Surrogate-model predictions

monoclinic hafnium(IV) oxide, N at an interstitial site adjacent to a Cd atom occupying a Hf lattice site by ML-DFT-HSE06 => binding energy E$_{b}$ (($\mathrm{Cd_{Hf}}$-$\mathrm{N_{i}}$) (q = -5) from $\mathrm{Cd_{Hf}}$ (q = -2) + $\mathrm{N_{i}}$ (q = -3), positive if bound) -0.95 eV